{"formula": "Sr2MgSi2O7", "sg": "P-421m", "xc": "ML-r²SCAN", "maximum longitudinal piezoelectric stress coefficient [C m⁻²]": 0.05}
{"formula": "KRb₃Zn₂Si₂Ag₄S₄", "sg": "Fmm2, orthorhombic", "xc": "ML-r²SCAN", "maximum longitudinal piezoelectric stress coefficient [C m⁻²]": 0.23}
{"formula": "CaMn4Al7IO16", "sg": "P1", "xc": "ML-r2SCAN+U and HSE06", "maximum longitudinal piezoelectric stress coefficient [C m⁻²]": 0.79}
{"formula": "CuZn2TeO6", "sg": "P1", "xc": "ML-r2SCAN+U and HSE06", "maximum longitudinal piezoelectric stress coefficient [C m⁻²]": 1.33}
{"formula": "SnGa₂O₄", "sg": "Ama2, orthorhombic", "xc": "ML-r²SCAN", "maximum longitudinal piezoelectric stress coefficient [C m⁻²]": 1.11}
{"formula": "HgBeTe₂", "sg": "I4̄2d, tetragonal", "xc": "ML-r2SCAN+rVV10 and r2SCAN", "maximum longitudinal piezoelectric stress coefficient [C m⁻²]": 0.07}
{"formula": "IrAsS", "sg": "Pm, monoclinic", "xc": "ML-r²SCAN", "maximum longitudinal piezoelectric stress coefficient [C m⁻²]": 0.13}
{"formula": "Zn2Sn2As3P", "sg": "C2", "xc": "ML-r2SCAN+rVV10 and r2SCAN", "maximum longitudinal piezoelectric stress coefficient [C m⁻²]": 0.09}